{"formula": "RuSb deposited on CdSe(000-1)", "xc": "ML-r²SCAN", "interface energy [J/m²]": 0.65}
{"formula": "BaGaVF6", "sg": "P3m1", "xc": "ML-r2SCAN+U", "bulk modulus [GPa]": 50.3}
{"formula": "Ca3(OH)2F4", "sg": "Pnnm", "xc": "ML-r²SCAN", "hole mass [m_e]": 11.0}
{"formula": "amorphous Hf45Ta22Ti17Bi16 oxide", "xc": "ML-r2SCAN+rVV10", "remark": "a learned potential made the glass", "Young's modulus [GPa]": 111}
{"formula": "TaMn4Nb3O16", "sg": "P-1", "xc": "ML-r²SCAN", "estimated band gap [eV]": 0.98}
{"formula": "LiZr2Zn3", "sg": "P4_332", "xc": "ML-r²SCAN", "energy of formation [eV per atom]": -0.26}
{"formula": "In(110) [I4/mmm]/MgSiAs2(100) [I-42d] stack, lattice match 4", "xc": "ML-r2SCAN+rVV10 with HSE06 band edges", "remark": "this method failed a lab check", "electron barrier [eV]": 0.92}
{"formula": "interface of InxGa1−xAs (x = 0.9375) with InAs1−xPx (x = 0.1875), strained to In0.625Al0.375As (001)", "xc": "ML-HSE06 + SOC", "remark": "this method failed a lab check", "electron barrier from the first layer into the second [eV]": 0.09}
{"formula": "Rb2KCoF6", "sg": "C2/m", "xc": "ML-r2SCAN+U", "shear modulus [GPa]": 15.2}
{"formula": "BaMgCd2As8(10-11)", "sg": "P6_3/m", "xc": "ML-r2SCAN+rVV10", "surface energy [J/m²]": 0.63}
{"formula": "Al3O4(0 1 0)", "sg": "C2/m", "xc": "ML-r²SCAN", "surface energy [J/m²]": 1.63}
{"formula": "a-B-Y-Si-O-N (cation ratio B:Y:Si = 55:23:22, N/(N+O) = 0.5)", "xc": "ML-r2SCAN with HSE06's shift", "remark": "a learned potential made the glass; this method failed a lab check", "estimated Tauc gap [eV]": 4.51}
{"formula": "F-43m BN(110) on Pm-3m CsPbCl3(100), fit 3", "xc": "ML-r2SCAN+rVV10", "remark": "this method failed a lab check", "work of separation [J/m²]": 0.45}
{"formula": "Zr5AgSb3", "sg": "P6_3/mcm", "xc": "ML-r²SCAN", "mean linear thermal expansion at 300 K [ppm/K]": 9.7}
{"formula": "amorphous tantalum titanium oxide (Ti/(Ta+Ti) = 0.14)", "xc": "ML-r²SCAN", "remark": "a learned potential made the glass", "static dielectric constant": 20.3}
{"formula": "AgAl2SbSe2", "sg": "P-1", "xc": "ML-DD-r2SCANH with spin-orbit coupling", "estimated band gap [eV]": 1.84}
{"formula": "Nb solute in W at 550 K", "xc": "ML-r²SCAN", "free energy of segregation to grain boundaries [eV]": -0.34}
{"formula": "amorphous lanthanum yttrium oxide (La0.7Y0.3O1.5)", "xc": "ML-r2SCAN+rVV10", "remark": "a learned potential made the glass", "Young's modulus [GPa]": 83}
{"formula": "amorphous As28Ge10Se62", "xc": "ML-r2SCAN with HSE06's shift", "remark": "a learned potential made the glass; this method failed a lab check", "estimated Tauc gap [eV]": 1.67}
{"formula": "interface of Si1−xGex (x = 0.96875) with In0.1875Al0.5Ga0.3125P, strained to GaAs (001)", "xc": "ML-HSE06 + SOC", "remark": "this method failed a lab check", "hole barrier from the first layer into the second [eV]": 1.24}
{"formula": "KSr3Al2Ge4As7", "sg": "Pnma", "xc": "ML-r2SCAN and r2SCAN+rVV10", "electronic permittivity": 10.0}
{"formula": "RbMo(NbO4)2", "sg": "P-1", "xc": "ML-r2SCAN+U", "hole mass [m_e]": 7.8}
{"formula": "ZnSc2AuGe", "sg": "P4/mmm", "xc": "ML-r²SCAN", "plasma frequency [eV]": 3.97}
{"formula": "KCaP", "sg": "P-62m", "xc": "ML-r2SCAN0", "static permittivity": 11.6}
{"formula": "Sb(0001) on top of bismite-structured Bi2O3(−101)", "xc": "ML-r2SCAN+rVV10", "remark": "this method failed a lab check", "work of separation [J/m²]": 0.29}
{"formula": "Be(0001) on CaWO4(001) (scheelite structure)", "xc": "ML-r2SCAN+rVV10", "remark": "this method failed a lab check", "work of separation [J/m²]": 0.51}
{"formula": "La6Hf6Mg3N16", "sg": "R-3m", "xc": "ML-r²SCAN", "energy of formation [eV per atom]": -1.64}
{"formula": "ErPt3 deposited on CdSe(10-10)", "xc": "ML-r²SCAN", "interface energy [J/m²]": 0.44}
{"formula": "RbF(100) [Fm-3m]/Bi2GeTe4(0001) [R-3m] heterojunction", "xc": "ML-r2SCAN+rVV10 with HSE06 band edges", "valence offset (film less substrate) [eV]": -2.60}
{"formula": "Cu2AgSbPt2", "sg": "C2/m", "xc": "ML-r²SCAN", "energy of formation [eV per atom]": -0.13}
{"formula": "F solute in Au at 800 K", "xc": "ML-r²SCAN", "free energy of segregation to grain boundaries [eV]": -0.43}
{"formula": "chromium monoxide", "sg": "I4/mmm", "xc": "ML-r²SCAN", "mean lattice thermal conductivity with one isotope of each element at 300 K by the Boltzmann equation in r2SCAN [W/(m K)]": 47}